Neural-network predictions for possibly hypothetical materials (not simulated directly).

We ran ML-r2SCAN+rVV10 on monoclinic MnCu4Te6S(001) (Pm, no. 6) and found that its workfunction is 5.24 eV.
When a-Hf0.53La0.27Si0.11Zr0.09O1.86 is calculated with ML-r2SCAN with HSE06's shift (remark: a learned potential made the glass; this method failed a lab check), the predicted optical band gap (Tauc) is 5.54 eV.